Properties predicted by machine learning for possibly hypothetical materials.

orthorhombic BeTiMgTe4 (Pnma, orthorhombic) by ML-r2SCAN+rVV10 -> B/G ratio 1.92
rhombohedral ordered Zn0.75Mg0.25Cu (R-3m, rhombohedral) by ML-r2SCAN -> universal elastic anisotropy index 7.4
Zn2CuAg3Au3Se9 (I41/amd), Ag on Cu's site, in the growth that favours it most by ML-r2SCAN+rVV10 with HSE06 band edges (remark: further charges may be stable) -> defect formation energy at the valence band maximum (q = 0) 0.14 eV
rhombohedral PbCs6Cl8 (R-3, rhombohedral) by ML-r2SCAN+rVV10 shifted to the HSE06 gap -> ideal solar cell efficiency for a 0.5 μm thick absorber with direct absorption only 0.0 %
tetragonal Mo7NiBa24O40 (I-4m2, tetragonal) by ML-r2SCAN+U -> volume 17.1 A^3/atom
monoclinic GaIrZr2 (P2_1/m, monoclinic) by ML-r2SCAN -> bulk modulus 137 GPa
orthorhombic Ga5IrSc3 (Amm2, orthorhombic) by ML-r2SCAN -> resistivity–mean free path product along the best axis 20.9 ×10⁻¹⁶ Ω m²
tetragonal ZnCaNi30O32 (P4/mmm, tetragonal) by ML-r2SCAN -> Young's modulus 277 GPa
Y2NiOCu2In2 (P-4m2) by ML-r2SCAN -> volume 17.2 A^3/atom
Sr24Co2Pt6Rh (I4/mmm) by ML-r2SCAN -> resistivity–mean free path product along the best axis 51.5 ×10⁻¹⁶ Ω m²
orthorhombic CoLaSr2O5 (Pna2_1, orthorhombic) by ML-HSE06 -> estimated smallest direct gap 3.22 eV
ScAsS3 (Pnma), Ga on As's site, in the growth that favours it most by ML-r2SCAN+rVV10 with HSE06 band edges (remark: further charges may be stable) -> defect formation energy at the valence band maximum (q = 0) 0.71 eV
orthorhombic Pd3Ag3Co2 (Pbam, orthorhombic) by ML-r2SCAN -> unsigned degree of spin polarisation at E_F 37.3 %
Ag(001) on Pt2Si(101) (ThH2 structure) by ML-r2SCAN+rVV10 -> vertical distance across the interface 2.12 angstrom
orthorhombic NaSiAsS (Pca2_1, orthorhombic) by ML-r2SCAN -> Young's modulus 42.6 GPa
tetragonal HgNbTi2 (P4/mmm, tetragonal) by ML-r2SCAN -> reflectivity (450 nm) 54.1 %
rhombohedral BaFe2As2O8 (R-3, rhombohedral) by ML-r2SCAN shifted to the HSE06 gap -> n_o(589 nm) 1.89
YAgSeO (P21) by ML-r2SCAN -> magnitude of the hydrostatic piezoelectric coefficient d_h 1.13 pC/N
orthorhombic InMnSr2Te5 (Cmc2_1, orthorhombic) by ML-r2SCAN+rVV10 -> 66 component of the elastic stiffness tensor in Voigt notation 18.4 GPa
trigonal Cu8MgSc3 (P3m1, trigonal) by ML-r2SCAN -> hyperbolic spectral bandwidth Δ(ħω) 0.000 eV
Mn(SO2)2(AsF6)2 (Fdd2) by ML-r2SCAN+U -> mean phonon frequency 350 1/cm
tetragonal CrGe3P2Te2 (P-4m2, tetragonal), V_{P} defect, in the growth that favours it most by ML-r2SCAN+rVV10 with HSE06 band edges (remark: further charges may be stable) -> defect formation energy at the valence band maximum (q = -1) 1.70 eV
Yb3Ti6WO19 (P1) by ML-r2SCAN+U and HSE06 -> intensity of the strongest infrared line 4610 km/mol
tetragonal CuFe3Hf4 (P4/mmm, tetragonal) by ML-r2SCAN -> min. plasma freq. 2.94 eV
ScCuPt (Pnma) by ML-r2SCAN -> σ_abs/V for a small spherical nanoparticle in water at λ = 400–700 nm 15.4 μm²/μm³
triclinic Zr8V7AsF48 (P-1, triclinic) by ML-r2SCAN+U -> magnetisation μ_0M 0.114 T
monoclinic TlNiSr2O6 (P2_1/c, monoclinic) by ML-r2SCAN+U shifted to the HSE06 gap -> absorption threshold for vertical transitions at α = 10 μm⁻¹ 1.89 eV
tetragonal Au4ZrIn3 (P4/mmm, tetragonal) by ML-r2SCAN -> perceptual lightness L* 86.0
triclinic Ag2Co2CdSc8Lu2S19 (P-1, triclinic) by ML-r2SCAN -> highest polar longitudinal optical phonon frequency 386 1/cm
orthorhombic Al2Sr2BaGe2 (Immm, orthorhombic) by ML-r2SCAN -> E_coh with spin-orbit coupling 3.52 eV per atom
rhombohedral Zn2IrMg4 (R-3m, rhombohedral) by ML-r2SCAN -> reflectivity (633 nm) 61.3 %
monoclinic Pd2SrCl8 (C2/m, monoclinic) by ML-r2SCAN and HSE06 -> electronic zero-frequency reflectivity R(0) 0.115